# Learned estimates of DFT results (not first-principles results)

Crystal, Space group, Method, Average electron effective mass [m0]
I6SbTl3, "P4_2/m, No. 84", ML-r2SCAN+rVV10, 0.41
HfNi2S4, "Fd-3m, No. 227", ML-r2SCAN+rVV10, 0.72
C3F3LiMnO6, "P2_13, No. 198", ML-r2SCAN+U+rVV10, 17.1
CuO14Sc5Te3, "Immm, No. 71", ML-r2SCAN, 1.39
HPo2Ta, "R3m, No. 160", ML-r2SCAN+rVV10, 0.41
K2PaSrTe4, "P2/m, No. 10", ML-r2SCAN+rVV10, 7.7
C9H11NO5S, "P2_1, No. 4", ML-r2SCAN+rVV10, 6.1
MgMoO2(TeO4), Cc, ML-r2SCAN, 3.4
Al2Na2S6Sn, "C2/m, No. 12", ML-r2SCAN, 0.85
Ra2PrGd3Pt2O10, Pm, ML-r2SCAN, 1.03
CaGaLaO6V, "Pc, No. 7", ML-r2SCAN+U, 6.8
Ge2O6Pt, "P4_2/mnm, No. 136", "ML-HSE06 with spin-orbit coupling where it matters, over all directions", 0.49
Ba2CdP2, Cmc21, ML-r2SCAN+rVV10, 0.29
BaCa2RaS4, "P4bm, No. 100", ML-r2SCAN, 0.49
O9PbSn4, "P-6c2, No. 188", ML-r2SCAN, 0.51
F7Ni2Tl3, "Cmmm, No. 65", ML-r2SCAN+U, 0.71